Approximate values from a learned model for possibly hypothetical materials (not simulated directly)

## CuSc₂PS₂ [R3m], (112̄0) slab
ML-DFT (r2SCAN) results
scalar surface stress ½ Tr f (positive if tensile): 0.67 N/m

## LaCa2Ga4 [Immm], (001) surface
ML-DFT (r2SCAN) results
scalar surface stress ½ Tr f (positive if tensile): 0.66 N/m

## Sr₂CuFeO₃S [P4/nmm], (100) slab
ML-DFT (r2SCAN) results
scalar surface stress ½ Tr f (positive if tensile): 0.83 N/m

## ScCo(CO₃)₂ [P1̄], (001) slab
ML-r2SCAN+U results
scalar surface stress ½ Tr f (positive if tensile): 0.69 N/m

## Tb₃Si₂Se₈Cl [C2/c], (101̄) slab
ML-DFT (r2SCAN) results
scalar surface stress ½ Tr f (positive if tensile): 0.48 N/m

## BaCoHgSbO₆ [P2₁/c], (101̄) slab
ML-r2SCAN+U results
scalar surface stress ½ Tr f (positive if tensile): 0.34 N/m

## Os₂Si₃ [I4/mmm], (001) slab
ML-DFT (r2SCAN) results
scalar surface stress ½ Tr f (positive if tensile): 0.56 N/m

## Ca₆Pd₅Ag [Cmmm], (010) slab
ML-DFT (r2SCAN) results
scalar surface stress ½ Tr f (positive if tensile): 0.80 N/m